Crystal, Space group, System, Theory, Remark, Transition level above valence band (0/-1) [eV]
calcium bismuth oxide CaBi2O4, C2/c, Cl atom occupying an O lattice site, ML-HSE, further charges may be stable, 3.3
Ca6N3H2Br, P-3m1, Cu atom occupying a Ca lattice site, ML-HSE, further charges may be stable, 1.3
PdSeO4, C2/c, N on O's site, ML-HSE, further charges may be stable, 2.3
rubidium nickel neptunium sulfide Rb2Ni2NpS4, C2/m, Rb-on-S antisite, ML-r2SCAN+rVV10 with HSE06 band edges, further charges may be stable, 1.2
Be2Si2As3P, C2, C on P's site, ML-r2SCAN with HSE06 band edges, further charges may be stable, 0.0
AgInTe2, I-42d, Te vacancy, ML-r2SCAN+rVV10 with HSE06 band edges, further charges may be stable, 0.7
Mg2Mo3O8, P63mc, interstitial H, ML-HSE, further charges may be stable, 2.7
La2SrSi3O10, P-1, Zn atom occupying a Si lattice site, ML-r2SCAN with HSE06 band edges, further charges may be stable, 1.6
SrGaAlS4, P4/nbm, N on S's site, ML-r2SCAN with HSE06 band edges, further charges may be stable, 1.5
ordered Ba0.5Ca0.5Te2, P4/nbm, N atom occupying a Te lattice site, ML-HSE, further charges may be stable, 0.0
Ta6Se19Te2, P63/m, Ta self-interstitial, ML-HSE, further charges may be stable, 1.0
calcium yttrium silver telluride CaYAgTe3, P21/m, Ag vacancy defect, ML-HSE, further charges may be stable, 0.0
MgSr2Li4Si2N6, C2/m, Li vacancy defect, ML-r2SCAN with HSE06 band edges, further charges may be stable, 0.7
MgAg2GeS4, I-4, Al atom occupying a Mg lattice site, ML-HSE, further charges may be stable, 2.4
BaPbF6, R-3, S on F's site, ML-HSE, further charges may be stable, 4.2
potassium yttrium scandium selenide K3YSc2Se6, Pbam, Sc vacancy defect, ML-r2SCAN+rVV10 with HSE06 band edges, further charges may be stable, 0.5